SSe₃SnZr (space group #36)
functional: ML-r2SCAN+rVV10
electron mass (along c): 1.0 m_e